Ba2GaO3 [P2_1/c] by ML-HSE06 with spin-orbit coupling where it matters, over all directions → electron effective mass 1.14 m_e
amorphous Hf0.5Si0.5O1.45N0.36 on monolayer WSe2 by ML-r2SCAN with hybrid band edges (remark: a learned potential made the glass; this method failed a lab check) → electron barrier 1.46 eV
IrRh on amorphous HfO2 with 7 O/nm² between them by ML-r2SCAN (remark: a learned potential made the glass) → unrelaxed work of separation 1.87 J/m²
crystalline AgZr gate on hafnium silicate by ML-r2SCAN (remark: a learned potential made the glass) → unrelaxed work of separation 1.96 J/m²